Calculated results with some random noise added

[approximate HSE06] α-quartz SiO2, substitutional Al on the Si sublattice paired with N in place of one O atom: fixed-charge binding energy for Al_Si(0) + N_O(0) → Al_Si–N_O(0) = 1.63 eV
[approximate HSE06] diamond cubic Si (space group Fd-3m), B on the Si sublattice in the first coordination shell of the In_Si substitutional defect: complex binding energy, B_Si(-1) + In_Si(0) + h⁺ → B_Si–In_Si(0) = 0.79 eV
[approximate HSE06] monoclinic HfO2, complex of Al in place of one Hf atom and an In atom occupying a Hf site (remark: the host may rearrange around Al_Hf–In_Hf(0)): binding energy of the neutral pair = 2.11 eV
[approximate HSE06] Al2O3 (space group R-3c), Cr on interstitial sites in charge state +3, corundum, unpaired electrons: 3 (remark: 1 of the search's elastic bands or relaxations gave no result, which could hide a lower path): migration barrier (along [0 0 1]) = 2.98 eV
[approximate HSE06] 4H-SiC, nearest-neighbour pair of the Sc-on-Si substitution and P at a site normally held by Si: binding energy (positive if they attract) (between neutral defects) = 3.25 eV